# A fitted model's guesses for materials that may not exist (not simulated directly)

Q: What does an ML model of a learned potential give for amorphous As50Si26Ga24?
A: The density is 4.35 g/cc.

Task: estimate the ML model of a learned potential result for tantalum-germanium-tellurium-selenium glass (11 at.% Ta, 33 at.% Ge, 40 at.% Te and 16 at.% Se).
Answer: density 5.27 g/cc

Q: What does an ML model of a learned potential give for amorphous Ti56V36S8 oxide?
A: The density is 4.02 g/cc.

Q: What does an ML model of a learned potential give for Si29.7La6.5O52.9N10.8 glass?
A: The density is 3.20 g/cc.

Q: What does an ML model of a learned potential give for gallium-selenium glass (26 at.% Ga and 74 at.% Se)?
A: The density is 4.42 g/cc.

Q: What does an ML model of a learned potential give for aluminum-germanium-tellurium-selenium glass (15 at.% Al, 40 at.% Ge, 13 at.% Te and 32 at.% Se)?
A: The density is 4.57 g/cc.

Q: What does an ML model of a learned potential give for Si23Sc12.4O64.6 glass?
A: The density is 2.65 g/cc.

Task: estimate the ML model of a learned potential result for Si15.9Ta12.1La6.6O52.3N13.1 glass.
Answer: density 5.30 g/cc